Estimates, from a fitted model

# ML-estimated band gap [eV]; ML-estimated static dielectric constant; ML-estimated formation enthalpy [eV per atom]; ML-estimated room-temperature thermal conductivity [W/(m K)]; ML-estimated θ_D [kelvin]
Mg11Be2V2N12: 2.60, 13.2, -1.0, 4.05, 672
Al7 Cs1 Mn1 Te13 Zn1: 1.95, 9.9, -0.71, 1.14, 183
In0.4Ga0.6As0.56P0.44: 1.49, 13.0, -0.41, 6.8, 316
As1 Nd1 S4: 2.42, 12.1, -1.1, 1.62, 255
Ca1 La4 O15 Si4 (P-3c1, No. 165): 6.65, 13.2, -3.6, 2.30, 489
Al0.8Y0.2OF (P4/nmm, No. 129): 8.35, 8.6, -3.8, 5.2, 667
Na10La6Co5Rh3O26: 0.93, 17.0, -2.2, 2.16, 365
Al0.31Ga0.69N: 4.06, 9.5, -1.0, 32.9, 690
K1.56Ni0.4Ti7.6O16: 2.79, 29.3, -3.2, 2.24, 539
Eu0.94Sr0.06ScAgS3: 1.78, 18.8, -1.8, 1.07, 274
AgAl2Te3I: 2.38, 8.5, -0.54, 0.84, 164
Cd3Bi2(SCl4)2: 3.14, 19.9, -1.0, 0.54, 174
SbOs0.75Rh0.25Se: 0.62, 24.0, -0.35, 4.14, 312
Ag2 Cs3 F23 Ti4: 2.64, 8.5, -3.1, 0.91, 218
H12C10S3N7: 3.48, 4.06, 0.07, 2.75, 257
TiNi0.95Mg0.05Mo0.028O3: 2.51, 21.3, -2.5, 4.66, 605